Estimates from a network trained on simulations for possibly hypothetical materials (not simulated directly):

1. Cs2 H4 Pd1(101) surface (space group P4₂/mnm, no. 136), from the bulk band edges: ML-HSE06 ionization potential 4.84 eV
2. Ba4 Ge3 Sr2 (space group P-1, no. 2), La_Sr: ML-r2SCAN with HSE06 band edges (remark: further charges may be stable) transition level above valence band (+1/0) 0.38 eV
3. NiB (111)/SrBiO₃ (10-1) interface: ML-r2SCAN+rVV10 with HSE06 band edges (remark: this method failed a lab check) electron barrier 0.17 eV
4. Bi1 Ga1 Ge2 (space group I-42d, no. 122), neutral v_Ga, Ga-rich: ML-r2SCAN+rVV10 defect formation energy 1.66 eV
5. KNbO₃–BaₓSr₁₋ₓHfO₃ (x = 0.5) heterointerface, coherently strained to (001)-oriented SrSn₀.₅Ti₀.₅O₃: an ML model of a dielectric-dependent hybrid + spin-orbit coupling (remark: this method failed a lab check) electron barrier from the first layer into the second 2.71 eV
6. BeCo/Si (111) contact: ML-r2SCAN interface energy -0.42 J/m²
7. amorphous Al34B25Si24Ge17 oxide: ML-r2SCAN with HSE06's shift (remark: a learned potential made the glass; this method failed a lab check) predicted Tauc gap 5.54 eV
8. Ga4 O12 Sn3 (space group P1, no. 1), v_O: ML-r2SCAN with HSE06 band edges (remark: further charges may be stable) transition level above valence band (+1/0) 3.12 eV
9. amorphous Zr₀.₈₃W₀.₁₇: ML-r2SCAN (remark: a learned potential made the glass) formation energy 0.18 eV/atom
10. Ag1 Hf8 Ni2 Se24 Ta16 (space group Pnma, no. 62): ML-r2SCAN+D4 bulk modulus 85 GPa
11. Ga1 Mg1 Y4 (space group Immm, no. 71): ML-r2SCAN predicted band gap 0.00 eV
12. Fe3 W4(11-22) surface (space group P6/mmm, no. 191): ML-r2SCAN surface energy 3.05 J/m²
13. La2 O6 S1 (space group Pmn2₁, no. 31): ML-r2SCAN hole mass 4.4 m_e
14. crystalline Ti3VN4 on amorphous HfO2: ML-r2SCAN (remark: a learned potential made the glass; this method failed a lab check) effective work function 3.80 eV
15. tetragonal MoO₂ (100) grown on GaAs (110): ML-r2SCAN+rVV10 (remark: this method failed a lab check) work of separation 0.54 J/m²
16. PrSc2Ge3B3O15 (space group P63/mmc): ML-r2SCAN electronic permittivity by r2SCAN 3.36
17. barium diiodide (BaI₂) (space group I4₁/acd, no. 142), (112) surface plane: ML-r2SCAN+rVV10 ionization potential 6.28 eV
18. C9 Cr12 Se2 Sn1 (space group P2₁/m, no. 11): ML-r2SCAN predicted band gap 0.00 eV
19. interface between In (101) and Bi₂O₃ (010): ML-r2SCAN+rVV10 with HSE06 band edges electron barrier 0.99 eV
20. Ca8 O32 S7 W1 (space group P-1, no. 2): ML-r2SCAN, quasi-harmonic to first order mean linear thermal expansion at 300 K by r2SCAN 15.8 10⁻⁶/K
21. Cd1 Fe1 K2 O4 (space group I-4, no. 82): ML-r2SCAN+U predicted band gap 1.19 eV
22. Hf2 Ni3 O9 Pt1 (space group P2₁/c, no. 14): ML-r2SCAN mean lattice thermal conductivity with one isotope of each element at 300 K by the Boltzmann equation in r2SCAN 8.0 W/(m K)
23. Ho1 Y1 (space group Fm-3m, no. 225): ML-r2SCAN shear modulus 24.7 GPa
24. Mg3Au3Al8 (space group Immm), (105) surface: ML-r2SCAN work function 4.15 eV